| Crystal | Functional | Remark | Result |
|---|---|---|---|
| tetragonal GeO₂ (110) on an orthorhombic SrSi₆N₈ (010) substrate | ML-r2SCAN+rVV10 with HSE06 band edges | - | VBM of GeO₂ relative to SrSi₆N₈ -1.77 eV |
| Imma Zn2SnO4(001) [spinel (100)] on I-42m Zr3GeO8(001) | ML-r2SCAN+rVV10 with HSE06 band edges | - | VBM of Zn₂SnO₄ relative to Zr₃GeO₈ 1.16 eV |
| monoclinic ZrSe₃ (001) on an orthorhombic LaFeO₃ (001) substrate | ML-r2SCAN+rVV10 with HSE06 band edges | - | VBM of ZrSe₃ relative to LaFeO₃ 0.47 eV |
| trigonal MgBr₂ (0001) on a rhombohedral YOF (011̄2) substrate, fit 2 | ML-r2SCAN+rVV10 with HSE06 band edges | - | VBM of MgBr₂ relative to YOF -0.37 eV |
| trigonal MgBr₂ (0001) on an orthorhombic PbO (100) substrate | ML-r2SCAN+rVV10 with HSE06 band edges | - | VBM of MgBr₂ relative to PbO -2.32 eV |
| R-3m KTbS2(10-14) on P42/mnm SnO2(100), fit 2 | ML-r2SCAN+rVV10 with HSE06 band edges | 4f levels left out | VBM of KTbS₂ relative to SnO₂ 2.43 eV |
| tetragonal ThOS (001) on an orthorhombic RuSb₂ (010) substrate | ML-r2SCAN+rVV10 with HSE06 band edges | - | VBM of ThOS relative to RuSb₂ -1.30 eV |
| tetragonal BaHI (001) on an anosovite-type Ta₃N₅ (001) substrate | ML-r2SCAN+rVV10 with HSE06 band edges | - | VBM of BaHI relative to Ta₃N₅ -1.03 eV |
| hexagonal MoS₂ (0001) on a tetragonal La₂Pd₂O₅ (110) substrate | ML-r2SCAN+rVV10 with HSE06 band edges | - | VBM of MoS₂ relative to La₂Pd₂O₅ 0.10 eV |
| rhombohedral NaErS₂ (101̄4) on a monoclinic Al₂O₃ (100) substrate | ML-r2SCAN+rVV10 with HSE06 band edges | 4f levels left out | VBM of NaErS₂ relative to Al₂O₃ 2.24 eV |
| cubic RbBr (100) on a tetragonal SrHCl (001) substrate | ML-r2SCAN+rVV10 with HSE06 band edges | - | VBM of RbBr relative to SrHCl -0.34 eV |
| tetragonal La₂Pd₂O₅ (111) on an orthorhombic CsS (010) substrate | ML-r2SCAN+rVV10 with HSE06 band edges | - | VBM of La₂Pd₂O₅ relative to CsS -0.71 eV |
| P-1 HfZrO4(101) [baddeleyite (-101)] on I4/mmm BaO2(110) | ML-r2SCAN+rVV10 with HSE06 band edges | - | VBM of HfZrO₄ relative to BaO₂ -0.83 eV |
| P42/mnm FeF2(101) on P63mc CdSe(10-10), fit 2 | ML-r2SCAN+rVV10 with HSE06 band edges | - | VBM of FeF₂ relative to CdSe 0.05 eV |
| monoclinic La₂Si₂O₇ (011) on a tetragonal CuGaSe₂ (110) substrate | ML-r2SCAN+rVV10 with HSE06 band edges | - | VBM of La₂Si₂O₇ relative to CuGaSe₂ -2.36 eV |
| tetragonal Bi₂O₂Se (112) on a monoclinic La₂Si₂O₇ (011) substrate | ML-r2SCAN+rVV10 with HSE06 band edges | - | VBM of Bi₂O₂Se relative to La₂Si₂O₇ 1.72 eV |